# Learned estimates of DFT results for materials that may not exist (not simulated directly)

Within ML-r2SCAN+rVV10 with HSE06 band edges, Cmcm Ca3VN3(001) on Cc Cu2GeSe3(010) is found to have a band offset VBM(Ca3VN3) − VBM(Cu2GeSe3) of -0.59 eV.
the SrSnO3(010)/AlAs(100) heterointerface was studied in ML-r2SCAN+rVV10 with HSE06 band edges, where its band offset VBM(SrSnO3) − VBM(AlAs) equals -2.45 eV.
the La2SiO5(100)/CsPbF3(100) heterointerface was studied in ML-r2SCAN+rVV10 with HSE06 band edges, where its band offset VBM(La2SiO5) − VBM(CsPbF3) equals -1.72 eV.
Within ML-r2SCAN+rVV10 with HSE06 band edges, the hexagonal CuI(0001)A/cubic BaBr2(111) heterointerface is found to have a band offset VBM(CuI) − VBM(BaBr2) of 2.19 eV.